Estimates from a network trained on simulations for known or invented materials (not first-principles results).

ML-r²SCAN+rVV10 run on Nb(110) on YSi(010) (CrB structure) (remark: this method failed a lab check) finished: work of adhesion (at most twice the metal's surface energy) = 2.55 J/m²